ML-r2SCAN+rVV10 gives the interface between CuZn(110) and C(0001) (graphite structure) (remark: this method failed a lab check) a work of separation of 0.38 J/m².
ML-r2SCAN+D4 gives the (001) facet of bradleyite (Na₃MgCO₇P) a surface energy of 0.61 J/m².
ML-r2SCAN meta-GGA gives ZrZn2Si (P4/mmm) an estimated band gap of 0.00 eV.
ML-r2SCAN+rVV10 predicts that monolayer BiOBr supported on NiSi₂(111) has a unrelaxed work of separation of 0.27 J/m².
ML-HSE06 + spin-orbit coupling gives the GaAsP (81.25% P)/GaAs heterojunction on GaP(001) (remark: this method failed a lab check) an electron barrier from the first layer into the second of -0.09 eV.
ML-r2SCAN meta-GGA gives CrInO₄F (#215) an estimated band gap of 2.93 eV.
ML-r2SCAN meta-GGA gives vanadium rhodium carbide (V₂RhC) (#160) an estimated band gap of 0.00 eV.
ML-r2SCAN+rVV10 predicts that amorphous Nb80Ga10Ge10 oxide (remark: a learned potential made the glass) has a formation energy of -2.67 eV/atom.